Estimated by a model fitted to DFT

| crystal | space group | system | method | migration barrier [eV] |
|---|---|---|---|---|
| diamond-cubic Si | - | Si-vacancy-assisted migration of Si-site Ta, charge state 0 | estimated r2SCAN | 2.12 |
| zinc-blende AlAs | - | Te interstitial migration, charge state +2 | estimated r2SCAN | 1.52 |
| GaSb | F-43m | Lu migration by the interstitial mechanism, zinc-blende, charge +3 | ML-predicted r2SCAN | 1.44 |
| zircon-type ZrSiO4 | - | Ni interstitial migration, charge state +1 | ML-predicted r2SCAN | 0.37 |